# Surrogate-model predictions for known or invented materials

We ran ML-r²SCAN with HSE06's shift on amorphous Si53Zr27Bi20 oxide (remark: a learned potential made the glass; this method failed a lab check) and found that its estimated Tauc gap is 4.77 eV.

We ran ML-r²SCAN with HSE06's shift on amorphous Al58Ca32Si10 oxide (remark: a learned potential made the glass; this method failed a lab check) and found that its estimated Tauc gap is 5.65 eV.

We ran ML-r²SCAN with HSE06's shift on Hf0.77Y0.18Si0.05O1.437N0.315 glass (remark: a learned potential made the glass; this method failed a lab check) and found that its estimated Tauc gap is 4.07 eV.

When amorphous Sc58B23La19 oxide is calculated with ML-r²SCAN with HSE06's shift (remark: a learned potential made the glass; this method failed a lab check), the estimated Tauc gap is 5.62 eV.

When 84.4SiO2-15.6B2O3 glass (mol%) is calculated with ML-r²SCAN with HSE06's shift (remark: a learned potential made the glass; this method failed a lab check), the estimated Tauc gap is 8.22 eV.

When 83.3SiO2-12.5TiO2-4.2B2O3 glass (mol%) is calculated with ML-r²SCAN with HSE06's shift (remark: a learned potential made the glass; this method failed a lab check), the estimated Tauc gap is 5.17 eV.

When 82.4ZrO2-17.6P2O5 glass (mol%) is calculated with ML-r²SCAN with HSE06's shift (remark: a learned potential made the glass; this method failed a lab check), the estimated Tauc gap is 5.34 eV.

We ran ML-r²SCAN with HSE06's shift on Sb15Ag3Se82 glass (remark: a learned potential made the glass; this method failed a lab check) and found that its estimated Tauc gap is 1.13 eV.

When amorphous Si36Te49Ge15 is calculated with ML-r²SCAN with HSE06's shift (remark: a learned potential made the glass; this method failed a lab check), the estimated Tauc gap is 0.95 eV.

When 82.4TiO2-17.6Ga2O3 glass (mol%) is calculated with ML-r²SCAN with HSE06's shift (remark: a learned potential made the glass; this method failed a lab check), the estimated Tauc gap is 4.11 eV.

When amorphous Nb37Al33Hf22La8 oxide is calculated with ML-r²SCAN with HSE06's shift (remark: a learned potential made the glass; this method failed a lab check), the estimated Tauc gap is 4.43 eV.

We ran ML-r²SCAN with HSE06's shift on 42.5La2O3-42.5SiO2-15Bi2O3 glass (mol%) (remark: a learned potential made the glass; this method failed a lab check) and found that its estimated Tauc gap is 4.12 eV.